Neural-network predictions for known or invented materials (not calculations).

At the ML-r2SCAN level, Zr4SiC3 (Cm) shows a CIELAB lightness of 74.5. According to ML-r2SCAN, YBPtRh₂ (P4/nmm) has a CIELAB lightness of 79.9.